Machine-learning estimates, not calculations

* gallium nitride, vacancy-Nb pair (V$_{\mathrm{N}}$–Nb$_{\mathrm{Ga}}$): surrogate HSE06 association energy (energy cost of separating the pair) for E$_F$ at the CBM 2 eV
* aluminum nitride, Ti-Ga pair (Ti$_{\mathrm{Al}}$–Ga$_{\mathrm{N}}$): estimated HSE06 association energy (energy cost of separating the pair) for Ga$_{\mathrm{N}}^{+1}$ + Ti$_{\mathrm{Al}}^{+1}$ ⇌ (Ga$_{\mathrm{N}}$-Ti$_{\mathrm{Al}}$)$^{+2}$ 0.27 eV
* monoclinic HfO2 (P21/c), interstitial Cr next to interstitial K: ML-HSE06 association energy (energy cost of separating the pair) for E$_F$ at the CBM 0.58 eV
* carbon (Fd$\bar{3}$m, #227), Fe-Be pair (Fe$_{\mathrm{i}}$–Be$_{\mathrm{C}}$): ML-estimated HSE06 association energy (energy cost of separating the pair) for Be$_{\mathrm{C}}^{-2}$ + Fe$_{\mathrm{i}}^{+1}$ ⇌ (Be$_{\mathrm{C}}$-Fe$_{\mathrm{i}}$)$^{-1}$ 3.56 eV
* 2H-molybdenum disulfide, Li-P pair (Li$_{\mathrm{i}}$–P$_{\mathrm{S}}$): surrogate HSE06 association energy (energy cost of separating the pair) for P$_{\mathrm{S}}^{-1}$ + Li$_{\mathrm{i}}^{+1}$ ⇌ (P$_{\mathrm{S}}$-Li$_{\mathrm{i}}$)$^{0}$ 0.58 eV
* low quartz (silica), Ga-B pair (Ga$_{\mathrm{O}}$–B$_{\mathrm{Si}}$): ML-predicted HSE06 association energy (energy cost of separating the pair) for B$_{\mathrm{Si}}^{-1}$ + Ga$_{\mathrm{O}}^{+1}$ ⇌ (B$_{\mathrm{Si}}$-Ga$_{\mathrm{O}}$)$^{0}$ 3.07 eV
* HZO (Pc, #7), La-Fe pair (La$_{\mathrm{Zr}}$–Fe$_{\mathrm{Hf}}$), modeled as an ordered alloy: ML-predicted HSE06 association energy (energy cost of separating the pair) for Fe$_{\mathrm{Hf}}^{-3}$ + La$_{\mathrm{Zr}}^{-1}$ ⇌ (Fe$_{\mathrm{Hf}}$-La$_{\mathrm{Zr}}$)$^{-4}$ -0.15 eV
* cadmium telluride, Cl-Mg pair (Cl$_{\mathrm{i}}$–Mg$_{\mathrm{Cd}}$): ML-predicted HSE06 association energy (energy cost of separating the pair) for neutral pair from neutral constituents 0.24 eV
* alpha-quartz germanium dioxide, Mg-Ga pair (Mg$_{\mathrm{Ge}}$–Ga$_{\mathrm{Ge}}$): ML-predicted HSE06 association energy (energy cost of separating the pair) for Ga$_{\mathrm{Ge}}^{-1}$ + Mg$_{\mathrm{Ge}}^{-1}$ ⇌ (Ga$_{\mathrm{Ge}}$-Mg$_{\mathrm{Ge}}$)$^{-2}$ -0.17 eV
* β-gallium oxide, Fe-Re pair (Fe$_{\mathrm{i}}$–Re$_{\mathrm{Ga}}$): ML-HSE06 association energy (energy cost of separating the pair) for Re$_{\mathrm{Ga}}^{0}$ + Fe$_{\mathrm{i}}^{0}$ ⇌ (Re$_{\mathrm{Ga}}$-Fe$_{\mathrm{i}}$)$^{0}$ 0.35 eV
* HfSiO4 (I41/amd), Ga on Si's site next to La on Si's site: ML-HSE06 association energy (energy cost of separating the pair) for Ga$_{\mathrm{Si}}^{0}$ + La$_{\mathrm{Si}}^{+2}$ ⇌ (Ga$_{\mathrm{Si}}$-La$_{\mathrm{Si}}$)$^{+2}$ 0.48 eV
* wurtzite beryllium oxide (P6$_3$mc, #186), vacancy-Li pair (V$_{\mathrm{Be}}$–Li$_{\mathrm{Be}}$): surrogate HSE06 association energy (energy cost of separating the pair) for Li$_{\mathrm{Be}}^{-1}$ + V$_{\mathrm{Be}}^{+1}$ ⇌ (Li$_{\mathrm{Be}}$-V$_{\mathrm{Be}}$)$^{0}$ 1.2 eV
* gallium phosphide, In-Cd pair (In$_{\mathrm{Ga}}$–Cd$_{\mathrm{Ga}}$): estimated HSE06 association energy (energy cost of separating the pair) for neutral pair from neutral constituents -0.01 eV
* monoclinic ZrO2 (P21/c), In on Zr's site next to Ta on Zr's site: surrogate HSE06 association energy (energy cost of separating the pair) for In$_{\mathrm{Zr}}^{0}$ + Ta$_{\mathrm{Zr}}^{+1}$ ⇌ (In$_{\mathrm{Zr}}$-Ta$_{\mathrm{Zr}}$)$^{+1}$ 0.09 eV
* alpha-alumina (R$\bar{3}$c, #167), C-Zn pair (C$_{\mathrm{i}}$–Zn$_{\mathrm{Al}}$): estimated HSE06 association energy (energy cost of separating the pair) for Zn$_{\mathrm{Al}}^{-1}$ + C$_{\mathrm{i}}^{+1}$ ⇌ (Zn$_{\mathrm{Al}}$-C$_{\mathrm{i}}$)$^{0}$ 0.81 eV
* 4H-silicon carbide, H-Ca pair (H$_{\mathrm{i}}$–Ca$_{\mathrm{Si}}$): ML-predicted HSE06 association energy (energy cost of separating the pair) for neutral pair from neutral constituents 3.57 eV
* germanium, Ni-Zn pair (Ni$_{\mathrm{i}}$–Zn$_{\mathrm{Ge}}$): ML-predicted HSE06 association energy (energy cost of separating the pair) for Zn$_{\mathrm{Ge}}^{-2}$ + Ni$_{\mathrm{i}}^{0}$ + 2 h⁺ ⇌ (Zn$_{\mathrm{Ge}}$-Ni$_{\mathrm{i}}$)$^{0}$ 0.74 eV
* CuAu-I ordered InGaAs$_2$ (P$\bar{4}$m2, #115), K-As pair (K$_{\mathrm{i}}$–As$_{\mathrm{In}}$), modeled as an ordered alloy: estimated HSE06 association energy (energy cost of separating the pair) for neutral pair from neutral constituents 0.46 eV
* cubic indium oxide, Fe-C pair (Fe$_{\mathrm{i}}$–C$_{\mathrm{O}}$): surrogate HSE06 association energy (energy cost of separating the pair) for C$_{\mathrm{O}}^{+2}$ + Fe$_{\mathrm{i}}^{0}$ ⇌ (C$_{\mathrm{O}}$-Fe$_{\mathrm{i}}$)$^{+2}$ 0.74 eV
* aluminum arsenide, Ti-Te pair (Ti$_{\mathrm{Al}}$–Te$_{\mathrm{As}}$): surrogate HSE06 association energy (energy cost of separating the pair) for Te$_{\mathrm{As}}^{+1}$ + Ti$_{\mathrm{Al}}^{+1}$ ⇌ (Te$_{\mathrm{As}}$-Ti$_{\mathrm{Al}}$)$^{+2}$ -0.3 eV
* 2H-tungsten diselenide (P6$_3$/mmc, #194), Sc-Ge pair (Sc$_{\mathrm{W}}$–Ge$_{\mathrm{W}}$): ML-estimated HSE06 association energy (energy cost of separating the pair) for Ge$_{\mathrm{W}}^{-1}$ + Sc$_{\mathrm{W}}^{-1}$ ⇌ (Ge$_{\mathrm{W}}$-Sc$_{\mathrm{W}}$)$^{-2}$ -0.1 eV
* silicon, Zn-I pair (Zn$_{\mathrm{Si}}$–I$_{\mathrm{Si}}$): ML-estimated HSE06 association energy (energy cost of separating the pair) for I$_{\mathrm{Si}}^{+2}$ + Zn$_{\mathrm{Si}}^{-2}$ ⇌ (I$_{\mathrm{Si}}$-Zn$_{\mathrm{Si}}$)$^{0}$ 2.61 eV
* wurtzite ZnO (P63mc), Fe on Zn's site next to Si on Zn's site: ML-estimated HSE06 association energy (energy cost of separating the pair) for Fe$_{\mathrm{Zn}}^{0}$ + Si$_{\mathrm{Zn}}^{+2}$ ⇌ (Fe$_{\mathrm{Zn}}$-Si$_{\mathrm{Zn}}$)$^{+2}$ 0.07 eV
* cubic Y2O3 (Ia-3), P on Y's site next to W on Y's site: ML-HSE06 association energy (energy cost of separating the pair) for P$_{\mathrm{Y}}^{-2}$ + W$_{\mathrm{Y}}^{-1}$ ⇌ (P$_{\mathrm{Y}}$-W$_{\mathrm{Y}}$)$^{-3}$ 1.51 eV